{"formula": "DyCu4Ga8", "sg": "I4/mmm", "xc": "ML-DFT-r2SCAN", "imaginary part of the interband dielectric function at 5 eV": 6.55}
{"formula": "ScTl", "sg": "Fd-3m", "xc": "ML-DFT-r2SCAN", "imaginary part of the interband dielectric function at 5 eV": 8.9}